Al2GaIr2MoZr3 in C2/m by ML-r²SCAN -> cohesive energy 6.0 eV/atom
La-Co-Ga compound La2CoGa2 in C2/m by ML-r²SCAN -> cohesive energy with spin-orbit coupling 4.0 eV/atom
tritin tetroxide in Pbam, at a temperature of 300 K by ML-r²SCAN -> frequency below which heat is carried (90%) 182 cm-1
Ir2O14RuScSr5 in P-1 by ML-r²SCAN -> Poisson ratio 0.31